Estimated by a model fitted to DFT

Q: What does ML-estimated HSE06 give for a pair made of a barium-on-silicon substitution and an iodine-on-oxygen substitution in alpha-quartz SiO$_{2}$ (No. 154)?
A: The complex binding energy ($\mathrm{Ba_{Si}}^{0}$ + $\mathrm{I_{O}}^{+1}$ → ($\mathrm{Ba_{Si}}$–$\mathrm{I_{O}}$)$^{+1}$, positive = bound) is 3.83 eV.

Q: What does ML-HSE06 give for As on Ga's site next to a vacancy of As in zinc-blende GaAs (F-43m)?
A: The complex binding energy ($\mathrm{As_{Ga}}^{+1}$ + $\mathrm{V_{As}}^{-1}$ → ($\mathrm{As_{Ga}}$–$\mathrm{V_{As}}$)$^{0}$, positive = bound) is 1.47 eV.

Q: What does estimated HSE06 give for a pair made of a nitrogen-on-oxygen substitution and a tin-on-gallium substitution in beta-Ga$_{2}$O$_{3}$ (No. 12)?
A: The complex binding energy ($\mathrm{N_{O}}^{+1}$ + $\mathrm{Sn_{Ga}}^{+1}$ → ($\mathrm{N_{O}}$–$\mathrm{Sn_{Ga}}$)$^{+2}$, positive = bound) is -0.52 eV.

Task: estimate the ML-HSE06 result for a pair made of antisite oxygen on the hafnium sublattice and beryllium at an interstitial site in monoclinic HfO$_{2}$ (No. 14).
Answer: complex binding energy ($\mathrm{O_{Hf}}^{-3}$ + $\mathrm{Be_{i}}^{+2}$ → ($\mathrm{O_{Hf}}$–$\mathrm{Be_{i}}$)$^{-1}$, positive = bound) 3.62 eV

Q: What does ML-predicted HSE06 give for Pt on Si's site next to Sc on Si's site in 4H-SiC (P63mc)?
A: The complex binding energy (Fermi level at the conduction band minimum, positive = bound) is -0.72 eV.

Task: estimate the ML-estimated HSE06 result for a pair made of palladium at a substitutional site and lithium at an interstitial site in diamond cubic Si (No. 227).
Answer: complex binding energy ($\mathrm{Pd_{Si}}^{-1}$ + $\mathrm{Li_{i}}^{+1}$ → ($\mathrm{Pd_{Si}}$–$\mathrm{Li_{i}}$)$^{0}$, positive = bound) 0.68 eV

Q: What does ML-HSE06 give for a pair made of a zinc-on-scandium substitution and a missing scandium atom in cubic Sc$_{2}$O$_{3}$?
A: The complex binding energy ($\mathrm{Zn_{Sc}}^{0}$ + $\mathrm{V_{Sc}}^{0}$ → ($\mathrm{Zn_{Sc}}$–$\mathrm{V_{Sc}}$)$^{0}$, positive = bound) is 1.12 eV.

Task: estimate the ML-HSE06 result for a pair made of a lithium-on-gallium substitution and a niobium-on-gallium substitution in wurtzite GaN (No. 186).
Answer: complex binding energy (Fermi level at the valence band maximum, positive = bound) 0.8 eV

Q: What does estimated HSE06 give for a pair made of a phosphorus-on-silicon substitution and a zinc-on-silicon substitution in ZrSiO$_{4}$ (No. 141)?
A: The complex binding energy ($\mathrm{P_{Si}}^{+1}$ + $\mathrm{Zn_{Si}}^{+1}$ → ($\mathrm{P_{Si}}$–$\mathrm{Zn_{Si}}$)$^{+2}$, positive = bound) is 0.02 eV.

Q: What does estimated HSE06 give for a pair made of a boron-on-tin substitution and a missing oxygen atom in rutile SnO$_{2}$?
A: The complex binding energy ($\mathrm{B_{Sn}}^{0}$ + $\mathrm{V_{O}}^{+2}$ → ($\mathrm{B_{Sn}}$–$\mathrm{V_{O}}$)$^{+2}$, positive = bound) is 1.6 eV.

Q: What does surrogate HSE06 give for a pair made of a lanthanum-on-boron substitution and an oxygen-on-nitrogen substitution in c-BN?
A: The complex binding energy (neutral defects, positive = bound) is 2.07 eV.

Task: estimate the ML-predicted HSE06 result for Ti on Si's site next to interstitial K in beta-Si3N4 (P63/m).
Answer: complex binding energy ($\mathrm{Ti_{Si}}^{-1}$ + $\mathrm{K_{i}}^{+1}$ → ($\mathrm{Ti_{Si}}$–$\mathrm{K_{i}}$)$^{0}$, positive = bound) 1.01 eV

Task: estimate the ML-HSE06 result for Na on Mg's site next to interstitial Cr in MgO (Fm-3m).
Answer: complex binding energy (Fermi level at the conduction band minimum, positive = bound) 0.19 eV

Task: estimate the ML-predicted HSE06 result for a pair made of a carbon-on-beryllium substitution and a calcium-on-beryllium substitution in wurtzite BeO.
Answer: complex binding energy ($\mathrm{C_{Be}}^{+2}$ + $\mathrm{Ca_{Be}}^{0}$ → ($\mathrm{C_{Be}}$–$\mathrm{Ca_{Be}}$)$^{+2}$, positive = bound) 0.64 eV

Q: What does estimated HSE06 give for a pair made of a magnesium-on-germanium substitution and lithium at an interstitial site in zinc-blende Si$_{0.5}$Ge$_{0.5}$ (No. 216) (ordered alloy)?
A: The complex binding energy (neutral defects, positive = bound) is 1.6 eV.

Q: What does ML-HSE06 give for a pair made of a chlorine-on-tellurium substitution and chromium at an interstitial site in ZnTe (No. 216)?
A: The complex binding energy ($\mathrm{Cl_{Te}}^{+1}$ + $\mathrm{Cr_{i}}^{0}$ → ($\mathrm{Cl_{Te}}$–$\mathrm{Cr_{i}}$)$^{+1}$, positive = bound) is 0.48 eV.